To the reader: each result here is what a machine-learned model estimates the named functional would give, not a calculation or measurement. Some random noise has been added.

The predicted neutral-interstitial binding energy for interstitial W added to a vacancy with three Bi on neighbouring lattice sites in diamond-cubic Ge (Fd-3m), using ML-predicted hybrid DFT (HSE06), is 1.3 eV.
This section concerns Na on Ge's site next to Y on Ge's site in zinc-blende SiGe (F-43m, an ordered alloy), whose binding energy (energy cost of separating the pair) for neutral defects in ML-predicted hybrid DFT (HSE06) is 3.0 eV.
Property: vacancy-dopant cluster binding energy (amount by which the neutral cluster lies below all its isolated neutral parts); system: a vacancy with one Bi and two Al on neighbouring lattice sites in germanium; ML-predicted hybrid DFT (HSE06) value: 2.6 eV.
For a system consisting of the complex formed when Mn at an interstitial site joins a vacancy whose nearest neighbours include one Sb in diamond-cubic germanium, the ML-predicted hybrid DFT (HSE06) trapping energy (energy released when the neutral cluster binds one more neutral interstitial) is about 3.7 eV.
Note that the ML-predicted hybrid DFT (HSE06) binding energy E_b (> 0 is attractive) for neutral defects for the Ag(i)–Na(i) pair in germanium is 0.9 eV.
The short answer is that the ML-predicted hybrid DFT (HSE06) interstitial trapping energy for diamond-cubic Ge (Fd-3m) containing one Ta atom in an interstitial position attached to the vacancy-dopant cluster InV (remark: all defects neutral) is 2.77 eV.
Based on ML-predicted hybrid DFT (HSE06), the E_b (positive means attraction) for neutral pair from neutral constituents for the manganese-tellurium pair (Mn_Si–Te_Si) in Si-I is estimated at 2.2 eV.
If ML-predicted hybrid DFT (HSE06) is used for a vacancy of Ge next to Pd on Si's site in zinc-blende SiGe (F-43m, an ordered alloy), the resulting binding energy Eb (neutral pair from neutral constituents, energy released on pairing) is about 2.5 eV.
The short answer is that the ML-predicted hybrid DFT (HSE06) pairing energy (neutral defects, positive = bound) for Sr on Si's site next to Zr on Si's site in zinc-blende SiGe (F-43m, an ordered alloy) is 0.68 eV.
Result for an extra Cl atom between lattice sites attached to a dopant-vacancy complex of composition P2V in Ge (remark: all defects neutral), ML-predicted hybrid DFT (HSE06) level, incremental interstitial binding energy: 2.8 eV.
With exchange and correlation described by ML-predicted hybrid DFT (HSE06), the binding energy of the complex for neutral pair from neutral constituents (positive if bound) for Mg on Si's site next to Zr on Ge's site in zinc-blende SiGe (F-43m, an ordered alloy) is 1.5 eV.
ML-predicted hybrid DFT (HSE06) predicts the interstitial binding energy (relative to the existing neutral cluster and a distant neutral interstitial, positive if bound) for interstitial H trapped by a complex of one vacancy and four In on adjoining lattice sites in diamond-cubic Ge (Fd-3m) to be 1.6 eV.
